* Sc3Ga9Fe4Au9 (space group P4/mmm): ML-DFT-r2SCAN ratio of bulk to shear moduli (K/G) 3.85
* hexagonal LaZrNi10 (space group P-62m, #189): ML-DFT-r2SCAN minimum plasma frequency 2.74 eV
* Al2TeSe2 (space group R-3m): ML-r2SCAN+rVV10 speed of longitudinal sound waves 3.54 km/s
* cubic BaCaMn6AlSn7 (space group F-43m, #216): ML-DFT-r2SCAN maximum magnetic moment on an individual atom 4.0 Bohr magnetons
* tetragonal LiBeP (space group P4/nmm, #129), Co dopant on a Li site (CoLi), in the growth that favours it most: ML-r2SCAN with HSE06 band edges (remark: further charges may be stable) formation energy in the +2 charge state with the Fermi level at the valence band maximum 0.93 eV
* tetragonal RaSrZn2F8 (space group I-4, #82), at 300 K: ML-DFT-r2SCAN phononic thermal diffusivity 0.48 mm²/s
* orthorhombic TlSc3Te2 (space group Immm, #71): ML-DFT-r2SCAN magnetization M 0.000 μB per atom
* cubic Ca4AuCr12 (space group Im-3m, #229): ML-DFT-r2SCAN (remark: probably metallic, and in good metals electrons carry most of the heat) minimum lattice thermal conductivity κ_min 0.813 W/mK